{"formula": "ML α-In2Se3 (tetrahedral In down)/Ti(10-10) interface", "xc": "ML-r2SCAN+rVV10 with HSE06 band edges", "remark": "this method failed a lab check", "Schottky barrier Φ_n [eV]": 0.40}